# Learned estimates of DFT results for possibly hypothetical materials

Q: What does ML-r²SCAN give for InZnPdRh (F-43m)?
A: The bulk modulus B is 161 GPa.

Task: estimate the ML-r²SCAN result for GaRu6Ni (C2/m).
Answer: bulk modulus B 276 GPa

Task: estimate the ML-r²SCAN result for Nb3BaO7N (Cm).
Answer: bulk modulus B 115 GPa

Q: What does ML-r²SCAN give for Ti5BaB4O17 (P4/mmm)?
A: The bulk modulus B is 188 GPa.